Surrogate-model predictions

With ML-predicted r2SCAN+rVV10, we obtain for cubic SiC₂N₄ (111) covered by trigonal CaMg₂Sb₂ (0001) a work of separation of 1.05 J/m². Calculations on cubic AlAs (110) covered by cubic Ti₃AlN (110) with ML-predicted r2SCAN+rVV10 (remark: this method failed a lab check: work of separation) yield a work of separation of 2.89 J/m². With ML-predicted r2SCAN+rVV10, we obtain for Ir (001) in contact with ZrSi (210) (remark: this method has passed no lab check, and failed one on pairs that react) a work of separation of 5.15 J/m². With ML-predicted r2SCAN+rVV10, we obtain for cubic SrMg (100) covered by orthorhombic FeAl₆ (100) a work of separation of 1.8 J/m². With ML-predicted r2SCAN+rVV10, we obtain for rhombohedral NaInS₂ (101̄4) covered by rhombohedral Sb (0001) (remark: this method failed a lab check: work of separation) a work of separation of 0.33 J/m². Calculations on cubic PrHg (110) covered by tetragonal TaRu (110) with ML-predicted r2SCAN+rVV10 yield a work of separation of 2.78 J/m². With ML-predicted r2SCAN+rVV10, we obtain for P2/c InNbO4(010) on R-3m RbTmO2(10-14) a work of separation of 1 J/m². Calculations on tetragonal TaO₂ (100) covered by orthorhombic Cu₂GeTe₃ (121) with ML-predicted r2SCAN+rVV10 yield a work of separation of 0.92 J/m². With ML-predicted r2SCAN+rVV10, we obtain for rhombohedral SrZrN₂ (101̄4) covered by cubic Ta (111) (remark: this method failed a lab check: work of separation) a work of separation of 2.15 J/m². With ML-predicted r2SCAN+rVV10, we obtain for Fm-3m Ag(100) on Pnma SnSe(100) (remark: this method failed a lab check: work of separation) a work of separation of 0.92 J/m². With ML-predicted r2SCAN+rVV10, we obtain for tetragonal Mo₅Ge₃ (110) covered by tetragonal TiAl₃ (101) a work of separation of 3.86 J/m². With ML-predicted r2SCAN+rVV10, we obtain for trigonal ZrS₂ (0001) covered by rhombohedral Sr₃V₂O₈ (0001) a work of separation of 0.31 J/m². With ML-predicted r2SCAN+rVV10, we obtain for orthorhombic ZnSb (100) covered by tetragonal ZnAl₂Se₄ (100) a work of separation of 0.3 J/m². Calculations on P4/mmm MnGa(001) on R-3c Ni3C(10-14) with ML-predicted r2SCAN+rVV10 yield a work of separation of 4.29 J/m². With ML-predicted r2SCAN+rVV10, we obtain for rhombohedral YI₃ (0001) covered by cubic SrHg (100) (remark: this method failed a lab check: work of separation) a work of separation of 0.44 J/m². Calculations on orthorhombic HfTe₅ (021) covered by cubic Cu (110) with ML-predicted r2SCAN+rVV10 yield a work of separation of 1.33 J/m².